All results below come from a machine-learned surrogate that estimates what the named method would give; none is a calculation or measurement. Some random noise has been added.

The entry for the CuPd(110)/delafossite-type PtCoO2(01-12) interface after the addition of 7.7 atoms of N per square nanometre (remark: not checked against measurements) records the ML-estimated r2SCAN interfacial work of separation as 0.0 J/m².
ML-estimated r2SCAN | the Mo(110)/TaN-ended ε-Fe2N-type Ta2N(10-11) junction incorporating H at an areal density of 11.3 nm^-2 (remark: not checked against measurements) | relaxed work of separation (impurity left on the energetically preferred surface) | 1.84 J/m²
At the ML-estimated r2SCAN level, the relaxed work of adhesion for a film of Au(111) on Ti-ended aluminium diboride-type TiB2(0001) with a sheet density of 1.3e15 B atoms per cm² at the interface (remark: not checked against measurements) is 2.24 J/m².
For a system consisting of the Ag(111)/Ti-ended Ti5Si3(0001) (Mn5Si3 structure) junction incorporating 1.0e15 atoms/cm² of C (remark: not checked against measurements), the ML-estimated r2SCAN relaxed film-substrate work of separation is about 1.1 J/m².
Property: work of adhesion (energy per area to part the interface into relaxed surfaces, leaving the impurity where the energy is lower); system: the Al(001)/MoSi2(001) (molybdenum disilicide structure) interface with H at an areal density of 9.8 nm^-2 (remark: this method has passed no lab check, and failed one on pairs that react); ML-estimated r2SCAN+rVV10 value: 1.7 J/m2.
Applied to the NiAl(110)-on-rock salt-type VC(001) interface carrying 5.2e14 Cl atoms per square centimetre (remark: this method has passed no lab check, and failed one on pairs that react), ML-estimated r2SCAN+rVV10 gives the work of separation as about 0.3 J/m2.
The predicted separation energy per unit area (after relaxation, impurity kept on the side that minimizes the energy) for an overlayer of Cu(111) on SrO-ended cubic perovskite-type SrTiO3(001) with 9.2 F atoms per square nanometre at the buried interface (remark: not checked against measurements), using ML-estimated r2SCAN, is 1.00 J/m².
Next is a film of Co(0001) on AlN(10-10) (wurtzite structure) with 4.9e14 atoms/cm² of S at the interface (remark: not checked against measurements), where ML-estimated r2SCAN puts the relaxed work of separation (impurity left on the energetically preferred surface) at about 0.9 J/m2.
The short answer is that the ML-estimated r2SCAN relaxed film-substrate work of separation for the Ag(001)/Ti-ended 211 MAX-type Ti2SC(0001) stack with an amount of S equivalent to 0.65 ML between the layers (remark: not checked against measurements) is 0.9 J/m².
If you need the relaxed separation work (lower of the values for leaving the impurity on the film or on the substrate) for Bi(0001) on CuAl2-type Ta2Si(101) with 10.6 atoms of H per square nanometre where the two meet (remark: this method has passed no lab check, and failed one on pairs that react), ML-estimated r2SCAN+rVV10 gives 0.88 J/m2.
